Properties predicted by machine learning for real and hypothetical materials (not simulated directly)

ML-r2SCAN+rVV10 run on ScF3 (R-3c), (10-11) surface finished: ionization potential = 9.9 eV
ML-r2SCAN+rVV10 run on RbBa4P3O (I4/mcm), (001) surface plane finished: ionization potential = 1.7 eV
ML-r2SCAN run on YAgPtSe4 (P4122), (210) surface plane finished: ionization potential = 5.2 eV
ML-r2SCAN+rVV10 run on Hg3CdS4 (I-42m), (001) surface finished: ionization potential = 5.8 eV
ML-r2SCAN run on CuSbS3 (Pnma), (103) surface plane finished: ionization potential = 5.1 eV
ML-r2SCAN+rVV10 run on TlGeBr2Cl (Cm), (010) surface plane finished: ionization potential = 5.5 eV
ML-r2SCAN+rVV10 run on SbBi2S4Br (P4/mmm), (104) surface plane finished: ionization potential = 5.6 eV
ML-r2SCAN run on AuVO4 (C2/c), (11-1) surface plane finished: ionization potential = 7.6 eV